These calculated values have been blurred a little, so none is exact

Compound & Symmetry & Case & Functional & Remark & Result \\
\hline
h-boron nitride & - & Mg–B complex (Mg_B–B_N) & approximate HSE06 & B_N–Mg_B(+3) may not be converged; B_N(+1) may not be converged & pair binding energy for (B_N–Mg_B)^3+ formed from B_N^+ + Mg_B^+ + h⁺ (positive if bound) 7.59 eV \\
m-hafnium oxide & - & Zr–Ba complex (Zr_Hf–Ba_Hf) & approximate HSE06 & - & pair binding energy for E_F = E_v + E_g/2 (positive if bound) 0.29 eV \\
monoclinic ordered Hf0.5Zr0.5O2 & Pc & La–Al complex (La_Hf–Al_Zr), ordered alloy & approximate HSE06 & - & pair binding energy for (Al_Zr–La_Hf)^2- formed from Al_Zr^- + La_Hf^- (positive if bound) 0.14 eV \\
theta-Al2O3 & C2/m & Hf on Al's site next to a vacancy of Al & approximate HSE06 & - & pair binding energy for (Hf_Al–Va_Al)^0 formed from Hf_Al^+ + Va_Al^- (positive if bound) 0.56 eV \\
monoclinic zirconia & P2_1/c & Sc–Al complex (Sc_Zr–Al_Zr) & approximate HSE06 & the host may rearrange around Al_Zr–Sc_Zr(0) & pair binding energy for (Al_Zr–Sc_Zr)^0 formed from Al_Zr^0 + Sc_Zr^0 (positive if bound) 1.27 eV \\
4H-silicon carbide & - & S–N complex (S_C–N_C) & approximate HSE06 & - & pair binding energy for neutral pair from neutral constituents (positive if bound) 0.08 eV \\
C & Fd-3m & N on C's site next to interstitial C & approximate HSE06 & - & pair binding energy for (N_C–C_i)^- formed from N_C^0 + C_i^- (positive if bound) 5.84 eV \\
zinc-blende SiGe & F-43m & As on Si's site next to Sn on Ge's site, an ordered alloy & approximate HSE06 & As_Si–Sn_Ge(+1) can rearrange into a lower defect; Sn_Ge(0) can rearrange into a lower defect & pair binding energy for (As_Si–Sn_Ge)^+ formed from As_Si^+ + Sn_Ge^0 (positive if bound) 0.09 eV \\